Estimates for ideal, clean interfaces

When K(110) on W2B(101) (CuAl2 structure) is calculated with ML-estimated r²SCAN+rVV10 (remark: this method has passed no lab check, and failed one on pairs that react), the ideal work of separation (W_sep) is 1.24 J/m². When Fm-3m TiN(100) on Cmcm CrB(010) is calculated with ML-estimated r²SCAN+rVV10, the separation work is 5.64 J/m². We ran ML-estimated r²SCAN+rVV10 on LaS(100) deposited on CuAl(11-2) and found that its separation work is 1.48 J/m². We ran ML-estimated r²SCAN+rVV10 on LaH2(110) deposited on Ag(110) and found that its separation work is 1.69 J/m². We ran ML-estimated r²SCAN+rVV10 on fcc Co(110) deposited on KPrS2(10-14) (remark: this method failed a lab check: work of separation) and found that its separation work is 1.31 J/m². When ThN(100) deposited on Sc2Si2O7(110) is calculated with ML-estimated r²SCAN+rVV10 (remark: this method failed a lab check: work of separation), the separation work is 1.38 J/m². We ran ML-estimated r²SCAN+rVV10 on Cmcm TiSi2(021) on F-43m BeS(110) (remark: this method failed a lab check: work of separation) and found that its separation work is 0.49 J/m². We ran ML-estimated r²SCAN+rVV10 on Bi(0001) on KBr(001) (rock salt structure) (remark: this method failed a lab check: a work of adhesion's change between two substrates) and found that its ideal work of separation (W_sep) is 0.24 J/m². When P21/c NdSe2(100) on P-1 HfZrO4(101) [baddeleyite (-101)] is calculated with ML-estimated r²SCAN+rVV10, the separation work is 1.06 J/m². We ran ML-estimated r²SCAN+rVV10 on P-6m2 WC(11-20) on P4/mbm Ta3B2(110) and found that its separation work is 5.17 J/m². When FeAl6(001) deposited on CaIr2P2(10-10) is calculated with ML-estimated r²SCAN+rVV10 (remark: this method failed a lab check: work of separation), the separation work is 2.64 J/m². We ran ML-estimated r²SCAN+rVV10 on P63/mmc TiSe(10-10) on I4/mmm Pt2Si(112) and found that its separation work is 1.4 J/m².